Neural-network predictions for known or invented materials:

Crystal; Symmetry; Theory; Predicted band gap [eV]
HgAuPtIrZr2; Amm2; ML-DFT-r2SCAN; 0.00
Ca5Te6; R-3m; ML-optB86b-vdW; 0.00
Zn2Pt3Sc; P-3m1; ML-DFT-r2SCAN; 0.00
WTcTeSeIn2; P3m1; ML-r2SCAN+rVV10; 0.00